Task: estimate the ML-r2SCAN+rVV10 result for K4ZnSb2 [R-3m].
Answer: elastic modulus c12 10 GPa

Task: estimate the ML-r2SCAN result for Th6V6Si3Ge7Pd12 [R-3m].
Answer: elastic modulus c12 99 GPa